crystal; space group; case; theory; remark; result
cesium potassium titanium selenide (CsKTiSe3); C2/c, no. 15; -; ML-r2SCAN+rVV10; -; hole eff. mass 1.0 m_e
Ba3(AlO3)P; P63/mmc; O on P's site; ML-r2SCAN with HSE06 band edges; further charges may be stable; trap level E_t − E_v (0/-1) 1.9 eV
magnesium zirconium oxide (Mg2Zr3O8); P4332, no. 212; (210) surface, from the bulk band edges; ML-DFT (r2SCAN); -; VBM depth below vacuum 7.1 eV
Y5Sc2Pd13; I41/amd; -; ML-DFT (r2SCAN); -; compression modulus 122 GPa
orthorhombic AgCuS (100) on hexagonal MoTe2 (0001); -; -; ML-r2SCAN+rVV10 with HSE06 band edges; -; valence band offset (AgCuS relative to MoTe2) 0.4 eV
La5Ga2; Ibam; -; ML-DFT (r2SCAN); -; plasma frequency 2.3 eV
Ni3Mo deposited on a-SiO2; -; -; ML-DFT (r2SCAN); "a learned potential made the glass; this method failed a lab check"; effective metal work function 4.4 eV
In0.5Al0.1875Ga0.3125As–Al0.3125Ga0.6875As0.25P0.75 heterointerface grown on InP(001); -; -; ML-HSE06 + spin-orbit coupling; this method failed a lab check; valence band offset (In0.5Al0.1875Ga0.3125As relative to Al0.3125Ga0.6875As0.25P0.75) 0.0 eV
HfRu contact on AlAs (001); -; -; ML-r2SCAN with HSE06 band edges; this method failed a lab check; n-SBH 0.8 eV
Dy-Zn-Al compound DyZnAl; I-4m2, no. 119; -; ML-DFT (r2SCAN); 4f levels left out; estimated band-gap energy 0.0 eV
silver aluminum gallium selenide (Ag2AlGaSe4); I-4, no. 82; Ag vacancy; ML-hybrid DFT (HSE06); further charges may be stable; trap level E_t − E_v (0/-1) 0.1 eV
crystalline AuMo deposited on a-ZrO2; -; -; ML-DFT (r2SCAN); "a learned potential made the glass; this method failed a lab check"; effective metal work function 4.3 eV